# Learned estimates of DFT results for known or invented materials (not first-principles results)

ML-r2SCAN meta-GGA run on HfZr4FeSi4 [P4/m, tetragonal] finished: rms Fermi velocity = 2.2 ×10⁵ m/s
ML-r2SCAN meta-GGA run on Hf3Ga3Pt [R-3, rhombohedral] finished: rms Fermi velocity = 3.0 ×10⁵ m/s
ML-r2SCAN meta-GGA run on Zn3Ga2Cu3 [P-1, triclinic] finished: rms Fermi velocity = 11 ×10⁵ m/s
ML-r2SCAN meta-GGA run on Pt8Bi [I4/mmm, tetragonal] finished: rms Fermi velocity = 3.8 ×10⁵ m/s
ML-r2SCAN meta-GGA run on Ni2InGa5 [Immm, orthorhombic] finished: rms Fermi velocity = 8 ×10⁵ m/s
ML-r2SCAN meta-GGA run on LaGa2Al [Pnma, orthorhombic] finished: rms Fermi velocity = 4.8 ×10⁵ m/s
ML-r2SCAN meta-GGA run on NbRhP [F-43m, cubic] finished: rms Fermi velocity = 3.1 ×10⁵ m/s
ML-r2SCAN meta-GGA run on Hf8CoAl2 [Immm, orthorhombic] finished: rms Fermi velocity = 2.5 ×10⁵ m/s